Estimated by a model fitted to DFT

Within ML-r2SCAN+rVV10, Fm$\bar{3}$m CaS(100) covered by Pnma SrZrO$_{3}$(010) is found to have an ideal work of separation (W$_{sep}$) of 1.7 J/m².
R$\bar{3}$m Sr$_{2}$NBr(0001) covered by I$\bar{4}$2d AgGaSe$_{2}$(101) was studied in ML-r2SCAN+rVV10, where its ideal work of separation (W$_{sep}$) equals 0.4 J/m².
Within ML-r2SCAN+rVV10, R$\bar{3}$c NdAlO$_{3}$(11$\bar{2}$0) covered by Ama2 Sr$_{2}$SnS$_{4}$(100) is found to have an ideal work of separation (W$_{sep}$) of 0.6 J/m².
Within ML-r2SCAN+rVV10, Fm$\bar{3}$m Cu(110) covered by Fm$\bar{3}$m Pb(111) is found to have an ideal work of separation (W$_{sep}$) of 2.1 J/m².
Within ML-r2SCAN+rVV10, P-3m1 Ba5Nb4O15(0001) on Pn-3m Cu2O(111) is found to have an ideal work of separation (W$_{sep}$) of 1.2 J/m².
Os(0001)/LiCl(001) was studied in ML-r2SCAN+rVV10 (remark: this method failed a lab check: a work of adhesion's change between two substrates), where its separation work equals 0.4 J/m².
Ga(010)/corundum-structured Al$_{2}$O$_{3}$(0001) was studied in ML-r2SCAN+rVV10 (remark: this method failed a lab check: a work of adhesion's change between two substrates), where its separation work equals 0.9 J/m².
Within ML-r2SCAN+rVV10, Ir(111)/NaTaO$_{3}$(120) (remark: this method failed a lab check: a work of adhesion's change between two substrates) is found to have a separation work of 1 J/m².